Estimates from a network trained on simulations for possibly hypothetical materials (not first-principles results).

crystal & space group & system & theory & remark & ΔH_f of the defect at E_F = E_VBM + E_g/2 in its most favorable growth limit [eV] \\
\hline
CdSe & P63mc & Ag dopant on a Cd site & an ML model of the study of a defect (r²SCAN, against HSE06's band edges, with one trapped carrier's self-interaction removed) & further charges may be stable & 0.62 \\
RuEu2LiO6 & P21/c & Sb dopant on an O site & an ML model of the study of a defect (r²SCAN, against HSE06's band edges) & further charges may be stable & 4.75 \\